ML-r2SCAN shifted to the HSE06 gap + SOC predicts that Y2Zr2O5Te2 (I4/mmm) has a predicted onset above band gap of 0.845 eV. ML-r2SCAN+rVV10 shifted to the HSE06 gap gives C$_{17}$H$_{16}$N$_4$S (P-1) a predicted onset above band gap of 0.046 eV. ML-r2SCAN+rVV10 shifted to the HSE06 gap gives S$_{10}$H$_7$FN$_4$O$_7$ (P-1) a predicted onset above band gap of 0.047 eV. ML-r2SCAN shifted to the HSE06 gap gives K$_5$Sr$_{26}$InBi$_{12}$O$_{12}$ (P2/m) a predicted onset above band gap of 0.149 eV. ML-r2SCAN shifted to the HSE06 gap predicts that Sr$_2$WO$_5$ (Pnma) has a predicted onset above band gap of 0.202 eV. ML-r2SCAN shifted to the HSE06 gap + SOC predicts that Na$_3$Li$_2$NpO$_6$ (C2/m) has a predicted onset above band gap of 0.193 eV. ML-r2SCAN+U shifted to the HSE06 gap gives Ni$_6$Nb$_2$Mo$_2$O$_{17}$ (R32) a predicted onset above band gap of 0.120 eV. ML-r2SCAN+rVV10 shifted to the HSE06 gap predicts that CsRb$_2$Sb$_2$Br$_9$ (P-3m1) has a predicted onset above band gap of 0.105 eV. ML-r2SCAN+rVV10 shifted to the HSE06 gap gives C17H12N2O4 (P-1) a predicted onset above band gap of 0.059 eV. ML-r2SCAN+rVV10 shifted to the HSE06 gap predicts that C$_{13}$H$_{10}$N$_2$O$_6$Se (P-1) has a predicted onset above band gap of 0.062 eV. ML-r2SCAN+rVV10 shifted to the HSE06 gap predicts that C$_{14}$H$_{18}$ClTbO$_2$ (P-1) (remark: 4f levels left out) has a predicted onset above band gap of 0.064 eV. ML-r2SCAN shifted to the HSE06 gap gives Ba$_2$CaBN$_3$ (P4/mmm) a predicted onset above band gap of 0.288 eV. ML-r2SCAN+U shifted to the HSE06 gap predicts that Tl2UO2(BO3) (Cmcm) has a predicted onset above band gap of 0.974 eV. ML-r2SCAN+rVV10 shifted to the HSE06 gap predicts that Ca$_3$La$_2$SnAt$_2$S$_6$ (P4mm) has a predicted onset above band gap of 0.278 eV. ML-r2SCAN+rVV10 shifted to the HSE06 gap gives BaPbCl$_4$ (P4/mmm) a predicted onset above band gap of 0.482 eV. ML-r2SCAN shifted to the HSE06 gap + SOC predicts that K$_2$MgI$_2$Cl$_2$ (Ama2) has a predicted onset above band gap of 0.139 eV. ML-r2SCAN+rVV10 shifted to the HSE06 gap predicts that TlNaThS$_3$ (Cmcm) has a predicted onset above band gap of 0.373 eV. ML-r2SCAN+U shifted to the HSE06 gap gives VCrIn$_2$F$_{12}$ (P-1) a predicted onset above band gap of 0.345 eV. ML-r2SCAN shifted to the HSE06 gap gives Zr$_{15}$WO$_9$N$_{16}$ (P1) a predicted onset above band gap of 0.222 eV. ML-r2SCAN+rVV10 shifted to the HSE06 gap predicts that Si$_2$B$_{14}$As$_3$ (R3c) has a predicted onset above band gap of 0.461 eV. ML-r2SCAN shifted to the HSE06 gap gives CsPTe (Pca21) a predicted onset above band gap of 0.156 eV. ML-r2SCAN+rVV10 shifted to the HSE06 gap predicts that C$_8$H$_{14}$O$_2$N$_2$ (P-1) has a predicted onset above band gap of 0.125 eV. ML-r2SCAN+rVV10 shifted to the HSE06 gap gives Cs$_2$MgF$_3$Br (C2/m) a predicted onset above band gap of 0.124 eV. ML-r2SCAN+rVV10 shifted to the HSE06 gap predicts that K3Tl2InBr6 (C2/m) has a predicted onset above band gap of 0.084 eV.